Surrogate-model predictions

According to ML-predicted r²SCAN+rVV10, V3Ge(110) on an Ag2BaGeS4(001) substrate (remark: this method failed a lab check: work of separation) has a work of separation W_sep of 2.9 J m-2. According to ML-predicted r²SCAN+rVV10, the Pb(001)/MgWO4(−111) interface (remark: this method failed a lab check: a work of adhesion's change between two substrates) has a work of separation W_sep of 0.4 J m-2. According to ML-predicted r²SCAN+rVV10, Fe(100) on an Y2C3(100) substrate has a work of separation W_sep of 2.5 J m-2. At the ML-predicted r²SCAN+rVV10 level, LaRh2(110) on a BaSiN2(010) substrate (remark: this method failed a lab check: work of separation) shows a work of separation W_sep of 1.4 J m-2. At the ML-predicted r²SCAN+rVV10 level, P213 CoSi(110) on P-6m2 MoP(10-11) shows a work of separation W_sep of 3.4 J m-2. According to ML-predicted r²SCAN+rVV10, I-4 BPO4(100) on Pnma BiF3(010) has a work of separation W_sep of 0.9 J m-2. At the ML-predicted r²SCAN+rVV10 level, TiGe2(111) on a V3Ge(100) substrate shows a work of separation W_sep of 3.3 J m-2. According to ML-predicted r²SCAN+rVV10, Cr(110) on a FeNi3(100) substrate has a work of separation W_sep of 5.2 J m-2. According to ML-predicted r²SCAN+rVV10, PdCoO2(01-12) on a Ti2InN(0001) substrate has a work of separation W_sep of 4.6 J m-2. According to ML-predicted r²SCAN+rVV10, Hf3AlN(010) on a WP2(010) substrate has a work of separation W_sep of 3.5 J m-2. According to ML-predicted r²SCAN+rVV10, Ba2ZnN2(110) on an InP(110) substrate has a work of separation W_sep of 0.9 J m-2. At the ML-predicted r²SCAN+rVV10 level, Ir2P(110) on a Ga2Te5(101) substrate (remark: this method failed a lab check: work of separation) shows a work of separation W_sep of 1.7 J m-2. At the ML-predicted r²SCAN+rVV10 level, I4/mcm TiSb2(101) on Pm-3m NbIr3(100) shows a work of separation W_sep of 4 J m-2. According to ML-predicted r²SCAN+rVV10, P4/mmm Sr2Nb5O9(001) on Fm-3m CaF2(110) (remark: this method failed a lab check: work of separation) has a work of separation W_sep of 1.2 J m-2. At the ML-predicted r²SCAN+rVV10 level, Fm-3m PtIn2(110) on I4/mmm In(101) shows a work of separation W_sep of 1.4 J m-2. At the ML-predicted r²SCAN+rVV10 level, Pd(111) on a hexagonal CdSe(0001)A substrate (remark: this method failed a lab check: work of separation) shows a work of separation W_sep of 1.7 J m-2.